Ca₂CdSb₂ (calcium cadmium antimonide) (space group Pnma); ML-r2SCAN+rVV10; predicted bandgap energy 0.6 eV
amorphous C70H26Si4 at 2.151 g/cm³; ML-r2SCAN+rVV10 (remark: a learned potential made the glass); E 199 GPa
Li2Ta21Ti7Nb42Cu3 (space group P21/m); ML-r2SCAN meta-GGA; bare plasma frequency ωpl 3.2 eV
RbEuBr3 (space group Pnma), (010) surface, from the bulk band edges; ML-r2SCAN+rVV10; valence band maximum below the vacuum level 3.1 eV